A fitted model's guesses for real and hypothetical materials (not simulated directly)

compound  symmetry  case  theory  remark  result
Bi3O4F2  Pc  -  ML-r2SCAN+U  -  shear modulus 30.8 GPa
In$_2$Al$_4$Mg$_{16}$Er(010) surface  No. 44  -  ML-DFT-r2SCAN  -  surface energy 0.75 J/m²
largely disordered MgSn/a-HfO$_2$, interfacial oxygen 7 nm⁻²  -  -  ML-DFT-r2SCAN  a learned potential made the glass  unrelaxed work of separation 3.72 J/m²
MgSrB$_2$O$_5$  No. 14  Be incorporated on the B sublattice  ML-r2SCAN with HSE06 band edges  further charges may be stable  transition level above valence band (0/-1) 1.61 eV
LaPt/a-HfSiO$_4$, interfacial oxygen 4.5 nm⁻²  -  -  ML-DFT-r2SCAN  a learned potential made the glass  unrelaxed work of separation 2.22 J/m²
Al$_5$Y(20$\bar{2}$1) surface  No. 191  -  ML-r2SCAN+rVV10  -  work function 4.07 eV
Ga$_2$Ir$_3$Ti$_2$  No. 166  -  ML-DFT-HSE06  -  predicted band gap 0.00 eV
ZnCd3Se4  P-31m  at 300 K  ML-r2SCAN+rVV10  -  isotopically pure lattice thermal conductivity 1.08 W/(m K)
Ni$_3$Lu/a-ZrO$_2$  -  -  ML-DFT-r2SCAN  a learned potential made the glass  unrelaxed work of separation 3.10 J/m²
MoBa$_3$O$_6$  No. 148  -  ML-r2SCAN and r2SCAN+rVV10  -  static dielectric constant 18.9
Al$_7$BiSc$_4$Yb$_4$O$_{24}$  No. 2  -  ML-DFT-HSE06  -  static dielectric constant 22.0
InP(110) [F$\bar{4}$3m] with a SrZrN$_2$(10$\bar{1}$4) [R$\bar{3}$m] overlayer  -  -  ML-r2SCAN+rVV10 with HSE06 band edges  -  valence offset (film less substrate) 0.09 eV